Surrogate-model predictions

| formula | theory | separation work [J m-2] |
|---|---|---|
| Fm-3m Mg2Ge(110) on I4/mmm Ca4Sb2O(001) | ML-estimated r²SCAN+rVV10 | 0.64 |
| CoB (110)/PdCoO2 (01-12) junction | ML-estimated r²SCAN+rVV10 | 2.72 |